{"formula": "VWIr2", "sg": "#47", "xc": "ML-r²SCAN", "intraband plasma frequency [eV]": 6.73}
{"formula": "TaNi6In", "sg": "P4/mmm", "xc": "ML-r²SCAN", "intraband plasma frequency [eV]": 2.24}